ML estimates for known or invented materials (not simulated directly)

[ML-r2SCAN] crystalline IrZn gate on HfSiO4, interfacial oxygen 2 nm⁻² (remark: a learned potential made the glass): unrelaxed work of separation = 1.22 J/m²
[ML-r2SCAN] largely disordered Ca3Mo on amorphous HfO2 (remark: a learned potential made the glass): unrelaxed work of separation = 3.42 J/m²
[ML-r2SCAN] Pt3Cd gate on HfO2 (remark: a learned potential made the glass): unrelaxed work of separation = 1.38 J/m²
[ML-r2SCAN] YOs gate on SiO2 (remark: a learned potential made the glass): unrelaxed work of separation = 2.19 J/m²